Surrogate-model predictions (not simulated directly).

| Crystal | Space group | Case | Method | Result |
|---|---|---|---|---|
| Y2Cu4Ga3Ge | P-4m2 | - | ML-DFT-r2SCAN | unscreened plasma energy of the conduction electrons 5.52 eV |
| Os2Rb4OCl10 | I4/mmm, #139 | - | ML-r2SCAN+rVV10 shifted to the HSE06 gap | n⊥c (λ = 589 nm) 2.17 |
| Pd9Ga2Ir | P-3m1 | - | ML-DFT-r2SCAN | average elastic wave velocity vm 2.32 km s⁻¹ |
| AgPd2Ca | P4/mmm, #123 | - | ML-DFT-r2SCAN | ρλ product along the least favorable axis 16.6 ×10⁻¹⁶ Ω m² |
| AlNaRb2H6 | Fm-3m, #225 | - | ML-DFT-r2SCAN | hole density-of-states effective mass 2.64 mₑ |
| Ca3As4 | Fdd2 | - | ML-r2SCAN+rVV10 | hydrostatic pressure coefficient of the energy gap -34 meV/GPa |
| C18H12FNO3 | P-1, #2 | - | ML-r2SCAN with spin–orbit coupling | r²SCAN energy gap with spin-orbit interaction 2.43 eV |
| ZnO2 | P-3m1 | at 300 K | ML-r2SCAN+U+rVV10 | thermal diffusivity of the lattice 3.32 mm²/s |